These calculated values have been blurred a little, so none is exact.

With exchange and correlation described by approximate HSE06, the binding energy (positive if they attract) (between neutral defects) for the Sc_Ga–Li_i center in hexagonal gallium(III) nitride is about -0.3 eV.
The partition energy (inside In0.5Al0.5P less inside In0.5Ga0.5P) for Se in place of P at the interface of In0.5Al0.5P on In0.5Ga0.5P(001) (1.55×10¹⁴ per cm²), according to approximate HSE06, is about 0.08 eV.
Within the approximate HSE06 approximation, the transition level below conduction band (+1/0) for the B_Ge–S_Ge center in germanium-I takes the value about 0.2 eV.
Based on approximate HSE06, the binding energy (positive if they attract) (between neutral defects) for the Mg_Ga–Sc_Ga center in wurtzite gallium(III) nitride (P6_3mc) is estimated at about 0.2 eV.
Approximate HSE06 | the Ca_Ga–Cl_O center in monoclinic gallia | binding energy (positive if they attract) (between neutral defects) | about 3.76 eV
Using approximate HSE06, we find that the transition level above valence band (0/-1) for the Si_In–Va_P center in zincblende indium(III) phosphide (F-43m) (remark: at or just beyond a band edge in HSE06) is about 1.14 eV.
Based on approximate r2SCAN (VASP, relaxed), the segregation energy from the bulk for substitutional Al on Si site 3 (2 Ti and 3 Si neighbors) in layer 1 of the a-Ti0.50Si0.50/Si interface (sample 10) is estimated at -1.11 eV.
Modelling cubic TiN(100) on rhombohedral Al4C3(0001) (remark: this method failed a lab check: a barrier's change between two metals on one substrate) with approximate r2SCAN+rVV10 with HSE06 band edges, one finds that the electron barrier is 0.21 eV.
In this work, the metastable transition level below conduction band (+1/0) for the S_O–H_i center in monoclinic hafnium dioxide (P2_1/c) (remark: a level of S_O–H_i may be missing) at the approximate HSE06 level is 0.85 eV.
Question: For the 2D heterostructure GeBi2Te4/WSe2, what is the electron barrier from the lower sheet into the upper in approximate r2SCAN+rVV10 with HSE06 band edges? Answer: -1.85 eV.
Applied to cubic MgO(100)/tetragonal LaOBr(001), approximate r2SCAN+rVV10 gives the work of separation as about 0.69 J/m².
The approximate HSE06 value of the migration barrier (in all three dimensions) for diffusion of indium-site magnesium via indium vacancies in In2O3 (indium sesquioxide) (Ia-3, bixbyite, 4- charge state) (remark: The guest and the vacancy have formal charges of one sign, so they may repel, and be kept together only by the definition) is 1.99 eV.
